At the ML-r2SCAN+rVV10 level, the Ru(10-10)/1L α-In2Se3 (octahedral In down) contact shows a work per unit area to rigidly separate the interface of 3.99 J/m^2.
At the ML-r2SCAN+U+rVV10 level, HfV2S7 (hafnium vanadium sulfide) (Pa-3, cubic) shows an εs of 19.3.
According to ML-r2SCAN, BaZnMg2(BO3)2F2 (P-3) (remark: without LO-TO splitting) has a highest phonon wavenumber at q = 0 (without LO–TO splitting) of 1227 cm⁻¹.
According to ML-r2SCAN, the (110) surface of CsCoO (Cmcm) has a VBM depth below vacuum of 1.35 eV.
According to an ML model of the study of a defect (r2SCAN, against HSE06's band edges), a missing silver atom (v_Ag) in Ag3AsS4 (silver thioarsenate) (Pmn2_1, orthorhombic) (remark: further charges may be stable) has a defect formation energy at mid-gap under the most favorable growth conditions of 0.36 eV.
According to ML-r2SCAN+rVV10, the (01-12) surface of RbNa3Ca8As3S9 (P-3m1) has a workfunction of 3.25 eV.
At the ML-HSE06 level, In2SbSe5 (Cmmm) shows an estimated E_gap of 0.00 eV.
According to ML-HSE06, a missing tin atom (v_Sn) in SnAs2O7 (P2_1, monoclinic) (remark: further charges may be stable) has an acceptor ionization energy (-1/0) of 2.38 eV.
According to ML-r2SCAN with HSE06 band edges, Sc3In on AlN(0001) (remark: this method failed a lab check) has a Schottky barrier Φn of 2.78 eV.
At the ML-r2SCAN level, the (01-11) surface of TcSn2 intermetallic (P-3m1, trigonal) shows a workfunction of 4.35 eV.
According to ML-r2SCAN, glassy Mg0.48Si0.39Ti0.13O1.52 (remark: a learned potential made the glass) has a formation energy E_f of -2.96 eV/atom.
According to ML-r2SCAN, the MoSi2/AlGaAs2(110) interface has an interfacial energy γ of 1.92 J/m^2.
At the ML-HSE06 level, CsScO2 (cesium scandium oxide) (R-3m, rhombohedral) shows an electronic contribution to the dielectric constant of 3.92.
At the ML-DD-r2SCANH with spin-orbit coupling level, YScN2 (yttrium scandium nitride) (P4/mmm, tetragonal) shows an estimated E_gap of 0.91 eV.
At the ML-RPBE level, the (20-21) surface of CaAu6As4 (calcium gold arsenide) (P-6m2, hexagonal) shows a N adsorption energy (RPBE) of 1.21 eV.
According to ML-HSE06 + spin-orbit coupling, GaSb/Al0.375Ga0.625As0.875Sb0.125 on GaSb(001) (remark: this method failed a lab check) has a conduction band step from GaSb to Al0.375Ga0.625As0.875Sb0.125 of -0.37 eV.
At the ML-r2SCAN level, largely disordered LaPt in contact with a-Al2O3 (remark: a learned potential made the glass) shows an unrelaxed Wad of 3.05 J/m^2.
At the ML-r2SCAN level, the (001) surface of LuPt2In intermetallic (Pnma, orthorhombic) shows a workfunction of 4.13 eV.
At the ML-r2SCAN with HSE06's shift level, glassy Lu0.66Hf0.21Al0.13O1.605 (remark: a learned potential made the glass; this method failed a lab check) shows an estimated optical band gap Eg from the Tauc plot of 5.36 eV.
According to ML-r2SCAN+rVV10, chalcopyrite CdSiSb2 has a bulk modulus B of 53 GPa.
According to ML-r2SCAN+rVV10 with HSE06 band edges, a trigonal PtTe2(0001)/cubic In2O3(100) Schottky contact (remark: this method failed a lab check) has a Schottky barrier Φn of -0.09 eV.
According to ML-r2SCAN on a learned potential's paths, barium vacancy migration in Ba2Ga intermetallic (Pnma, orthorhombic) (path: the easiest) has a migration energy barrier of 0.31 eV.
According to ML-r2SCAN, Cu2Fe3In8Al4Mn4 (R-3m, rhombohedral) has a bulk modulus B of 83 GPa.
According to ML-r2SCAN, Ag8TiS6 (Pna21) has an ε∞ (r2SCAN) of 8.8.